Surrogate-model predictions

compound, functional, remark, separation work [J/m^2]
Re(0001)/GeO₂(0001) (quartz type), ML-estimated r2SCAN+rVV10, this method failed a lab check: a work of adhesion's change between two substrates, 0.67